We note that CsDy2I7 (P21/c) has an ML-estimated direct gap of 3.35 electronvolts.
We note that Cs0.3K0.7IO2F2 has an ML-estimated energy gap of 5.59 eV.